Room-temperature ML-estimated tensile modulus of BaCo4Si2Sb10: 124 GPa
For Al0.13Ga0.87N: ML-estimated Youngs modulus ≈ 300 gigapascals
S1 Ti2 Tl1 (P6_3/mmc, no. 194) is characterized by a room-temperature ML-estimated modulus of elasticity of 125 GPa.